Compound; Symmetry; Theory; Remark; Result
Zr2Co5Si7Ni4W6; No. 12; ML-r²SCAN; -; bulk modulus 253 GPa
Cu2BC4CoBr2; No. 5; ML-r2SCAN+rVV10; -; predicted band gap 0.1 eV
YHf2TaFe9Au2; Amm2; ML-r²SCAN; -; shear modulus 71 GPa
Bi(0001) deposited on KBr(110); -; ML-r2SCAN+rVV10; this method failed a lab check; work of separation 0.2 J/m²